# Neural-network predictions for materials that may not exist (not first-principles results)

| Formula | Symmetry | Functional | Electrical resistivity at 300 K [μΩ·cm] |
|---|---|---|---|
| Ca11Sr | P4/mmm | ML-r²SCAN | 14.4 |
| PdSrAs | C2/m | ML-r²SCAN | 54 |
| Sn2Pu | I41/amd | ML-r²SCAN | 78 |
| Pt4CaSi12 | Im-3 | ML-r²SCAN | 78 |
| Fe7Mn | Im-3m | ML-PBEsol | 13.7 |
| AlSi2AsPd8 | Cm | ML-r²SCAN | 23.3 |
| Ir49Ni7VMg7 | P4/mnc | ML-PBEsol | 44.9 |
| Hf2TiC3 | P-3m1 | ML-PBEsol | 12.9 |
| Co7Ti | P4/mmm | ML-r²SCAN | 20.5 |
| Cd5Ag5Mg2 | C2/m | ML-r²SCAN | 5.2 |
| TbHg | Pm-3m | ML-r²SCAN | 41.9 |
| MnVSb2 | P-3m1 | ML-PBEsol | 45.4 |
| Ni2MgLa2 | P4/mbm | ML-r²SCAN | 69 |
| Rh4Ni2Cr7Mn9 | P63/mmc | ML-PBEsol | 110 |
| Hf2VInB4 | P-6m2 | ML-r²SCAN | 18.9 |
| TlPd5Se2 | I4/mmm | ML-r²SCAN | 61 |